Estimates, from a fitted model

For each compound: ML-estimated refractive index; ML-estimated Young's modulus E [GPa]; ML-estimated θ_D [K]
Tl2Mn2(TeO4)3 is 2.0, 92, 300
BaNiSe2O6 is 1.8, 64, 300
Ba1.84Sr0.16SnO4 is 2.0, 144, 390
monoclinic TaI3.5Cl1.5 (C2/m) is 2.6, 17.7, 100
BaSr(CO3)2 is 1.6, 66, 350
Zn3Xe2F10 is 1.5, 44.2, 240
Zr0.9Y0.1O1.893 is 2.2, 217, 550
H2Ni2(SO4)3 is 1.6, 87, 470